Surrogate-model predictions

LiTaO3 (space group R3c), interstitial Co diffusion, rhombohedral, charge +3 | surrogate r2SCAN | hopping barrier for long-range diffusion 2.13 eV
4H-SiC, substitutional As on the Si sublattice diffusing with a Si vacancy, q = +2 | ML-predicted HSE06 | hopping barrier for long-range diffusion 6.5 eV
BeO (space group P63mc), interstitial Ta diffusion, wurtzite, charge 0 | ML-predicted r2SCAN | migration enthalpy 1.72 eV
ZnTe, S_Te–V_Te pair carrying total charge 0, zinc-blende | ML-predicted r2SCAN | rate-limiting migration barrier 1.93 eV
HfO2 (space group Pca21), +2 state of interstitially diffusing Au, polar orthorhombic | surrogate r2SCAN | migration energy 1.78 eV
zinc-blende AlAs, Al-site Li with an adjacent Al vacancy in the -5 charge state | ML-predicted r2SCAN | hopping barrier for long-range diffusion 1.7 eV
HfSiO4, Pd(i) carrying total charge +1, zircon-type | surrogate r2SCAN | long-range migration barrier 0.4 eV
CoSi2 (space group Fm-3m), Au migration by the vacancy mechanism, fluorite-type, on Si's site, paired with a vacancy of Si | ML-predicted r2SCAN | activation energy for migration 1.8 eV
Al2O3 (space group R-3c), Co atom at an interstitial site [0], corundum | ML-estimated r2SCAN | energy barrier for diffusion (excluding formation) 1.77 eV
TiO2, interstitially diffusing P in charge state -1, rutile | ML-estimated r2SCAN | energy barrier for diffusion (excluding formation) 1.22 eV
wurtzite ZnO, interstitial N [+3] | ML-r2SCAN | kinetic barrier to long-range diffusion 1.42 eV
Si3N4, interstitial Te atom with charge +1, β-phase | surrogate HSE06 | migration energy 0.24 eV
SiGe (space group F-43m), Ni interstitial with charge +1, ordered zinc-blende | ML-predicted r2SCAN | hopping barrier for long-range diffusion 0.31 eV
Y2O3 (space group Ia-3), Ti in interstitial configuration [+1], bixbyite | ML-HSE06 | migration barrier 2 eV
La2O3, Ni_La–V_La pair carrying total charge +4, hexagonal | ML-estimated r2SCAN | migration barrier 2.11 eV
bulk 2H-WS2, +1 state of interstitially diffusing P | ML-estimated r2SCAN | long-range migration barrier 0.92 eV
Ir, Sr_Ir–V_Ir complex, fcc | estimated r2SCAN | migration barrier 2.72 eV
zinc-blende BAs, Y(B) diffusing via V(B), q = -1 | ML-predicted r2SCAN | rate-limiting migration barrier 3.85 eV
TiSi2 (space group Fddd), Re substituting Si and migrating via a Si vacancy, C54 | ML-predicted r2SCAN | kinetic barrier to long-range diffusion 2.06 eV
ZrN, Ag_N with a neighbouring V_N, rock-salt | estimated r2SCAN | migration energy 3.79 eV
Si (space group Fd-3m), diffusing Sb interstitials with charge +3, diamond-cubic | surrogate r2SCAN | migration barrier 1.53 eV
GeO2 (space group P3121), P migration by the interstitial mechanism, α-quartz, charge +1 | estimated r2SCAN | long-range migration barrier 1.3 eV
monoclinic ZrO2, vacancy-assisted Cd on Zr sites (with V_Zr) in the -6 charge state | ML-estimated HSE06 | hopping barrier for long-range diffusion 2.27 eV
C (space group Fd-3m), Ru migration by the interstitial mechanism, diamond-cubic, charge +1 | ML-predicted r2SCAN | energy barrier for diffusion (excluding formation) 2.07 eV
CdTe, N_Te–V_Te pair [+2], zinc-blende | ML-estimated r2SCAN | activation energy for migration 1.39 eV
SrTiO3 (space group I4/mcm), vacancy-mediated As diffusion, tetragonal, on O's site, paired with a vacancy of O, charge +1 | ML-r2SCAN | rate-limiting migration barrier 1.5 eV
MgO, Mg-site Nb with an adjacent Mg vacancy [+1], rock-salt | ML-r2SCAN | kinetic barrier to long-range diffusion 3.47 eV